Estimated by a model fitted to DFT

ML-estimated r²SCAN+rVV10 predicts that C2/m TaAs2 (10-1) on a P213 PdGa (111) substrate has a work of separation of 2.02 J/m².